Compound  Symmetry  Theory  Result
MgGaRh  R-3m  ML-r2SCAN  predicted band gap 0.00 eV
Sr2Pd3CuAs4  P-4m2  ML-r2SCAN  resistivity at 300 K 38.4 μΩ cm
Cd4BeS5(100) surface  I-4  ML-r2SCAN+rVV10  surface energy 0.70 J/m²
YSc3Zn4  Pm-3m  ML-r2SCAN  predicted band gap 0.00 eV